According to ML-DFT (r2SCAN), the largely disordered CdZr/amorphous ZrO₂ interface, with 7 O/nm² at the interface (remark: a learned potential made the glass; this method failed a lab check) has an effective work function of 3.63 eV.
According to ML-DFT (r2SCAN), the LaHf/amorphous HfSiO₄ interface (remark: a learned potential made the glass; this method failed a lab check) has an effective work function of 3.70 eV.
According to ML-DFT (r2SCAN), Re3Ir on amorphous Al2O3 (remark: a learned potential made the glass; this method failed a lab check) has an effective work function of 4.50 eV.
According to ML-DFT (r2SCAN), the crystalline Sn₃W/amorphous ZrO₂ interface (remark: a learned potential made the glass; this method failed a lab check) has an effective work function of 4.20 eV.